A fitted model's guesses for possibly hypothetical materials

[ML-DFT (r2SCAN)] MgBeSe2 [No. 8], 300 K: isochoric heat capacity = 1.68 MJ/(m³ K)
[ML-r2SCAN+rVV10] AgVMoS4 [No. 51], 300 K: isochoric heat capacity = 2.02 MJ/(m³ K)
[ML-DFT (r2SCAN)] YAgSeO [No. 4], 300 K: isochoric heat capacity = 1.97 MJ/(m³ K)
[ML-DFT (r2SCAN)] Mg2ScCr3Te8 [No. 166], 300 K: isochoric heat capacity = 1.36 MJ/(m³ K)
[ML-DFT (r2SCAN)] Rb3V6BiO18 [No. 167], 300 K: isochoric heat capacity = 1.78 MJ/(m³ K)
[ML-DFT (r2SCAN)] AgRuSeO6 [No. 163], 300 K: isochoric heat capacity = 2.56 MJ/(m³ K)
[ML-r2SCAN+rVV10] ZnInSnSb3 [No. 22], 300 K: isochoric heat capacity = 1.24 MJ/(m³ K)
[ML-r2SCAN+rVV10] Na3LiHfTe4 [No. 33], 300 K: isochoric heat capacity = 1.20 MJ/(m³ K)